These calculated values have been blurred a little, so none is exact

Q: What does approximate HSE06 give for one In atom in place of a host Ga atom next to a vacancy on the O sublattice in beta-Ga2O3 (C2/m)?
A: The binding energy (positive if they attract) (between neutral defects) is 0 eV.

Q: What does approximate HSE06 give for C on O's site next to C on O's site in monoclinic HfO2 (remark: C_O–C_O(+4) has rearranged away from the named sites; a level of C_O–C_O may be missing)?
A: The fixed-charge binding energy (q = +4) is 4.16 eV.

Task: estimate the approximate HSE06 result for Ga on As's site next to Mg on Ga's site in zinc-blende GaAs (F-43m).
Answer: binding energy in the neutral charge state 0.77 eV

Q: What does approximate HSE06 give for Li occupying one Al site directly beside Ca occupying one Al site in wurtzite AlN (P63mc) (remark: the host may rearrange around Ca_Al–Li_Al(+2))?
A: The binding energy (positive if they attract) (Ca_Al(+1) + Li_Al(+1) → Ca_Al–Li_Al(+2)) is 0.76 eV.

Task: estimate the approximate HSE06 result for tin in place of one indium atom next to an extra, interstitial fluorine atom in crystalline InGaZnO4, with Ga and Zn ordered in rows (remark: Sn_In–F_i(+1) is lower with its parts further apart; the host may rearrange around Sn_In–F_i(+1); Sn_In–F_i can rearrange into a lower defect; F_i can rearrange into a lower defect).
Answer: complex binding energy for total charge +1 -0.14 eV

Task: estimate the approximate HSE06 result for the 1NN complex of a single Ge atom replacing Si with C substituting for O in α-quartz SiO2 (remark: C_O–Ge_Si(+3) can rearrange into a lower defect; C_O–Ge_Si(+3) has rearranged away from the named sites; C_O–Ge_Si(+3) may not be converged; C_O–Ge_Si can rearrange into a lower defect; the host may rearrange around C_O–Ge_Si(+3)).
Answer: association energy for C_O(+2) + Ge_Si(0) + h⁺ → C_O–Ge_Si(+3) 2.15 eV

Q: What does approximate HSE06 give for the Al_Ga-H_i complex in wurtzite GaN?
A: The pair binding energy for a Fermi level at the conduction band's bottom is 0.45 eV.